Estimates, from a fitted model

# ML-estimated elastic constant C44 [GPa]; ML-estimated highest phonon frequency [cm⁻¹]
Nb1.9Co1.1: 68, 317
AgH$_{3}$Ni$_{2}$O$_{8}$: 18, 1939
ZrGe2Co2: 90, 347
LiS2Cl: 5.3, 551
Nd₃FeO₆: 52, 640
Pt$_{0.99}$Au$_{0.01}$: 80, 191
Be0.3Zn0.7O: 55, 764
Pb$_{0.97}$C$_{0.03}$F$_{2}$: 20, 362
TaTl$_{4}$: 18, 128
Ti$_{1.28}$Ni$_{0.72}$: 48, 295
GaSb$_{0.95}$P$_{0.05}$: 45, 291
Ga$_{2}$O$_{12}$Pb$_{3}$Sn$_{3}$: 49, 769
Ta$_{0.8464}$V$_{0.92}$W$_{0.0736}$O$_{4}$: 80, 933
Zr$_{0.4}$Hf$_{0.6}$: 45, 141
Ru$_{5}$W$_{3}$: 140, 240
Ca$_{0.008}$Mg$_{0.072}$Zn$_{0.74}$Ga$_{1.99}$Fe$_{0.18}$O$_{4}$: 90, 745